{"formula": "Sc₂Pt₃Ga", "sg": "No. 164", "case": "(11-20) facet", "xc": "ML-r2SCAN meta-GGA", "workfunction [eV]": 3.92}
{"formula": "Mn₇Al₆B₂₈", "sg": "No. 175", "case": "(12-31) facet", "xc": "ML-r2SCAN meta-GGA", "workfunction [eV]": 4.59}